Surrogate-model predictions

Crystal; Theory; Remark; W_sep [J/m^2]
ZrAl₃(001) (I4/mmm)/Sr₃Ti₂O₇(001) (I4/mmm) junction; ML-estimated r2SCAN+rVV10; this method failed a lab check: work of separation; 2.02
LaH₂(111) (Fm-3m)/BaO₂H₂(001) (P2₁/c) junction; ML-estimated r2SCAN+rVV10; this method failed a lab check: work of separation; 0.99
Al(111) bonded to PbO(001) (litharge structure); ML-estimated r2SCAN+rVV10; this method failed a lab check: a work of adhesion's change between two substrates; 0.45
Pnma IrGe(011) on Cmc21 Mg2PN3(100); ML-estimated r2SCAN+rVV10; this method failed a lab check: work of separation; 1.61
Ti₃AlC₂(0001) (P6₃/mmc)/Ra(110) (Im-3m) junction; ML-estimated r2SCAN+rVV10; -; 1.39
PdSi(101) (Pnma)/RbAlF₄(100) (P4/mbm) junction; ML-estimated r2SCAN+rVV10; this method failed a lab check: work of separation; 0.36
I41/amd TiO2(101) on Pmc21 ScAlN2(100) [wurtzite (11-20)]; ML-estimated r2SCAN+rVV10; -; 1.67
Ca₄As₂O(001) (I4/mmm)/Ag₂GeO₃(001) (P2₁2₁2₁) junction; ML-estimated r2SCAN+rVV10; -; 2.07